Estimated by a model fitted to DFT

* I41/amd Sn(101) on Ibam V6Si5(011): surrogate r²SCAN+rVV10 ideal work of separation (W_sep) 2.1 J m⁻²
* Im-3m V(111) on R-3 MgPSe3(0001): surrogate r²SCAN+rVV10 (remark: this method failed a lab check: work of separation) ideal work of separation (W_sep) 3.6 J m⁻²
* TiN(100) grown on KF(100): surrogate r²SCAN+rVV10 (remark: this method failed a lab check: work of separation) ideal work of separation (W_sep) 0.3 J m⁻²
* HfN(100) grown on Na3OCl(110): surrogate r²SCAN+rVV10 (remark: this method failed a lab check: work of separation) ideal work of separation (W_sep) 0.8 J m⁻²
* SrMg2Sb2(0001) grown on Ge(110): surrogate r²SCAN+rVV10 ideal work of separation (W_sep) 0.9 J m⁻²
* Pa-3 PdAs2(111) on R-3m Bi2GeTe4(0001): surrogate r²SCAN+rVV10 (remark: this method failed a lab check: work of separation) ideal work of separation (W_sep) 0.8 J m⁻²
* SrY2O4(001) grown on rhombohedral BaTiO3(11-20): surrogate r²SCAN+rVV10 ideal work of separation (W_sep) 1.6 J m⁻²
* K2PtCl4(201) grown on InGaAs2(100) [zincblende (110)]: surrogate r²SCAN+rVV10 ideal work of separation (W_sep) 0.3 J m⁻²
* Cmcm KCuO2(010) on P-4m2 Si3Ge(210) [diamond structure (310)]: surrogate r²SCAN+rVV10 ideal work of separation (W_sep) 1.6 J m⁻²
* Co2FeAl(100) grown on Cu3Au(110): surrogate r²SCAN+rVV10 ideal work of separation (W_sep) 3.3 J m⁻²
* CuPd(110)/B-ended VB2(0001) stack: surrogate r²SCAN+rVV10 (remark: this method has passed no lab check, and failed one on pairs that react) separation work 3.8 J m⁻²
* NiAl(110) grown on BiSe2(10-1): surrogate r²SCAN+rVV10 (remark: this method failed a lab check: work of separation) ideal work of separation (W_sep) 1.5 J m⁻²
* Bi2Ru2O7(111) grown on Pm(0001): surrogate r²SCAN+rVV10 ideal work of separation (W_sep) 4.4 J m⁻²
* I4/mmm SrGa4(101) on Im-3m V(110): surrogate r²SCAN+rVV10 ideal work of separation (W_sep) 3.2 J m⁻²
* Pm-3m ThTe(110) on Fd-3m NdPt2(110): surrogate r²SCAN+rVV10 ideal work of separation (W_sep) 2.9 J m⁻²
* Si(110) grown on LaCrO3(001): surrogate r²SCAN+rVV10 ideal work of separation (W_sep) 2.3 J m⁻²